Calculated results with some random noise added

We ran approximate HSE06 on a nearest-neighbor pair of substitutional Ti on the Hf sublattice and a Ga_Hf substitution in HfZrO4 (Pc) (an ordered alloy) (remark: the host may rearrange around Ga_Hf–Ti_Hf(+1); the host may rearrange around Ga_Hf(+1)) and found that its defect-pair binding energy for Ga_Hf(+1) + Ti_Hf(0) → Ga_Hf–Ti_Hf(+1) is 0.11 eV.
We ran approximate HSE06 on F substituting for O next to F occupying one O site in α-Al2O3 and found that its binding energy for E_F pinned at the valence band's top is -0.61 eV.
We ran approximate HSE06 on Al on Ge's site next to interstitial Li in germanium and found that its binding energy (Fermi level at the conduction band's bottom) is 0.25 eV.
We ran approximate HSE06 on the nearest-neighbour pair of substitutional In on the Ga site and As occupying one N site in wurtzite GaN (P63mc) and found that its binding energy at E_F = mid-gap is -0.53 eV.
When an Al_Sn substitution next to substitutional Al on the Sn sublattice in rutile SnO2 is calculated with approximate HSE06, the binding energy (positive if they attract) (Al_Sn(-1) + Al_Sn(-1) → Al_Sn–Al_Sn(-2)) is -0.28 eV.
We ran approximate HSE06 on Ba on Hf's site next to Zr on Hf's site in monoclinic HfO2 and found that its binding energy (positive if they attract) (Ba_Hf(-2) + Zr_Hf(0) → Ba_Hf–Zr_Hf(-2)) is 0.14 eV.
When the N_Si-Zn_Si pair in diamond cubic Si is calculated with approximate HSE06, the binding energy of the neutral pair is 2 eV.
We ran approximate HSE06 on Al on Si's site next to B on Si's site in β-SiC (remark: Al_Si(0) may not be converged) and found that its neutral complex dissociation energy is 0.3 eV.
We ran approximate HSE06 on one Sb atom in place of a host Ge atom directly beside the Sb_Ge substitutional defect in rutile GeO2 and found that its binding energy (positive if they attract) (Sb_Ge(+1) + Sb_Ge(+1) → Sb_Ge–Sb_Ge(+2)) is -0.38 eV.
When the S_N-Ti_Al pair in wurtzite AlN is calculated with approximate HSE06, the pair binding energy for a Fermi level at mid-gap is 0.04 eV.
We ran approximate HSE06 on arsenic substituting for gallium next to sulfur replacing an arsenic atom in cubic GaAs and found that its binding energy (positive if they attract) (Fermi level at mid-gap) is 0.86 eV.
When a single Zr atom replacing Si immediately neighbouring the S_O substitutional defect in low quartz (SiO2) is calculated with approximate HSE06, the fixed-charge binding energy for S_O(0) + Zr_Si(0) → S_O–Zr_Si(0) is 0.25 eV.